# Neural-network predictions for real and hypothetical materials

According to ML-r²SCAN+rVV10, glassy ZrO2-Ta2O5-Al2O3 (19.7 mol% Ta2O5 and 11.8 mol% Al2O3, balance ZrO2) (remark: a learned potential made the glass) has a formation energy of -3.38 eV/atom.
According to ML-r²SCAN, amorphous Fe68B21C11 (remark: a learned potential made the glass) has a formation energy of 0.10 eV/atom.
According to ML-r²SCAN+rVV10, amorphous Hf40Si38Al22 oxide (remark: a learned potential made the glass) has a formation energy of -3.29 eV/atom.
At the ML-r²SCAN+rVV10 level, glassy ZrO2-Nb2O5-TiO2 (20.5 mol% Nb2O5 and 9.6 mol% TiO2, balance ZrO2) (remark: a learned potential made the glass) shows a formation energy of -3.34 eV/atom.
At the ML-r²SCAN+rVV10 level, glassy B72Ba28 (remark: a learned potential made the glass) shows a formation energy of -0.49 eV/atom.
According to ML-r²SCAN+rVV10, glassy Nb2O5-HfO2-Bi2O3 (27.6 mol% HfO2 and 7.8 mol% Bi2O3, balance Nb2O5) (remark: a learned potential made the glass) has a formation energy of -2.89 eV/atom.
According to ML-r²SCAN+rVV10, glassy Se17Sn45Te38 (remark: a learned potential made the glass) has a formation energy of -0.15 eV/atom.
According to ML-r²SCAN+rVV10, amorphous Ba52Al48 oxide (remark: a learned potential made the glass) has a formation energy of -3.19 eV/atom.
According to ML-r²SCAN+rVV10, amorphous As58Al23Mg11Sn8 oxide (remark: a learned potential made the glass) has a formation energy of -2.07 eV/atom.
According to ML-r²SCAN+rVV10, glassy Ag10Ge12Te78 (remark: a learned potential made the glass) has a formation energy of 0.09 eV/atom.
At the ML-r²SCAN level, glassy Cu13N42Ti42Zr3 (remark: a learned potential made the glass) shows a formation energy of -1.28 eV/atom.
According to ML-r²SCAN+rVV10, glassy Al2O3-SiO2-SrO (31.6 mol% Al2O3 and 28.9 mol% SrO, balance SiO2) (remark: a learned potential made the glass) has a formation energy of -3.20 eV/atom.
According to ML-r²SCAN+rVV10, amorphous C51Cl49 at 2.215 g/cm³ (remark: a learned potential made the glass) has a formation energy of -0.16 eV/atom.
According to ML-r²SCAN+rVV10, glassy La0.57Sc0.29Hf0.14OxNy (N/(N+O) = 0.5) (remark: a learned potential made the glass) has a formation energy of -2.62 eV/atom.
According to ML-r²SCAN, amorphous Co56Y39Al5 (remark: a learned potential made the glass) has a formation energy of -0.03 eV/atom.
According to ML-r²SCAN+rVV10, glassy Ba69S31 (remark: a learned potential made the glass) has a formation energy of -1.18 eV/atom.
According to ML-r²SCAN+rVV10, glassy P52Se29Te19 (remark: a learned potential made the glass) has a formation energy of 0.09 eV/atom.
At the ML-r²SCAN+rVV10 level, melt-quenched amorphous B33Ga55Nb12 (density 2.315 g/cm³) (remark: a learned potential made the glass) shows a formation energy of 0.13 eV/atom.
According to ML-r²SCAN+rVV10, glassy Si0.9Ta0.1OxNy (N/(N+O) = 0.8) (remark: a learned potential made the glass) has a formation energy of -1.41 eV/atom.
At the ML-r²SCAN+rVV10 level, amorphous Ge29S68Te3 (remark: a learned potential made the glass) shows a formation energy of -0.22 eV/atom.
At the ML-r²SCAN+rVV10 level, glassy H72Hf28 (density 2.506 g/cm³) (remark: a learned potential made the glass) shows a formation energy of -0.40 eV/atom.
At the ML-r²SCAN+rVV10 level, glassy ZnO-SnO2-Bi2O3-Ga2O3 (35.4 mol% SnO2, 9.1 mol% Bi2O3 and 5.1 mol% Ga2O3, balance ZnO) (remark: a learned potential made the glass) shows a formation energy of -1.67 eV/atom.
According to ML-r²SCAN+rVV10, amorphous W51P36Co7B6 oxide (remark: a learned potential made the glass) has a formation energy of -2.24 eV/atom.
According to ML-r²SCAN, melt-quenched amorphous Al29Nb71 (remark: a learned potential made the glass) has a formation energy of -0.06 eV/atom.
According to ML-r²SCAN+rVV10, amorphous Pb6Te75S19 (remark: a learned potential made the glass) has a formation energy of 0.07 eV/atom.
According to ML-r²SCAN+rVV10, glassy Si0.7B0.16Nb0.14OxNy (N/(N+O) = 0.29) (remark: a learned potential made the glass) has a formation energy of -2.26 eV/atom.
According to ML-r²SCAN, glassy Mg13Si54Y33 (remark: a learned potential made the glass) has a formation energy of -0.46 eV/atom.
At the ML-r²SCAN level, melt-quenched amorphous B23Fe70Ni7 (remark: a learned potential made the glass) shows a formation energy of 0.01 eV/atom.
At the ML-r²SCAN+rVV10 level, glassy Si0.59Ba0.41OxNy (N/(N+O) = 0.2) (remark: a learned potential made the glass) shows a formation energy of -2.77 eV/atom.
At the ML-r²SCAN+rVV10 level, glassy Si0.46C0.54 (density 2.861 g/cm³) (remark: a learned potential made the glass) shows a formation energy of 0.22 eV/atom.
According to ML-r²SCAN+rVV10, amorphous Sn34S44Te22 (remark: a learned potential made the glass) has a formation energy of -0.22 eV/atom.
According to ML-r²SCAN+rVV10, glassy Al0.77Hf0.17La0.06O1.585 (remark: a learned potential made the glass) has a formation energy of -3.36 eV/atom.